Surrogate-model predictions for real and hypothetical materials

When migration of the oxygen vacancy in orthorhombic CoGdO3 (path: the easiest) is calculated with ML-r²SCAN+U on a learned potential's paths, the migration barrier is 0.9 eV. We ran ML-DFT-r2SCAN on the (010) surface of Tl2SiO3 (space group P-1) and found that its ionization potential is 5.1 eV. We ran ML-DFT-r2SCAN on the (110) surface of RbKPoSe4 (space group Cm) and found that its ionization potential is 4.3 eV. When C13H21NO3 (100) (space group #4) is calculated with ML-r²SCAN+rVV10, the surface energy is 0.1 J/m². When GaBiO3 (space group #1) is calculated with ML-DFT-r2SCAN, the hole mass is 2.1 m_e. We ran ML-DFT-r2SCAN on ScMgNaTeO6 (space group #4) and found that its mean electron effective mass is 0.8 electron masses. We ran ML-DFT-HSE06 on F on Se's site in TiSe2 (space group P21/c) (remark: further charges may be stable) and found that its transition level above valence band (+1/0) is 0.6 eV. When Ti7GeO16 (space group P21) is calculated with ML-r²SCAN+U and HSE06, the electronic permittivity is 5.6. When a hydrogen interstitial defect (H_i) in CsSmC2O6 (space group #15) (at the defect's most favorable μ limit) is calculated with ML-r²SCAN with HSE06 band edges (remark: further charges may be stable), the formation energy with Fermi level in mid gap is 1.5 eV. We ran ML-r²SCAN+rVV10 with HSE06 band edges on NaCl (100) (Fm-3m) on top of Tm2O2S (0001) (P-3m1), fit 2 (remark: 4f levels left out) and found that its valence offset (film less substrate) is -2.1 eV. When AlHg2AgS4 (space group #121) is calculated with ML-DFT-r2SCAN, the static dielectric constant is 16. When amorphous Si55B45 oxynitride with 21% N is calculated with ML-r²SCAN+rVV10 (remark: a learned potential made the glass), the Young's modulus is 66 GPa. When Fe2Y2Ba4O11 (210) (space group #26) is calculated with an ML model of the study of adsorption in HSE06+D4 (starting from r²SCAN's structures), the adsorption energy of H by HSE06+D4 is -2.3 eV. We ran ML-r²SCAN with HSE06 band edges on RuB2 on top of AlN (0001) (remark: this method failed a lab check) and found that its electron barrier is 2.7 eV. We ran ML-r²SCAN+rVV10 on Ce3Te (110) (space group #86) and found that its work function is 3.0 eV. When the Zn (0001)–HfO2 (100) (polar orthorhombic hafnia structure) interface is calculated with ML-r²SCAN+rVV10 with HSE06 band edges, the electron barrier is 1.4 eV.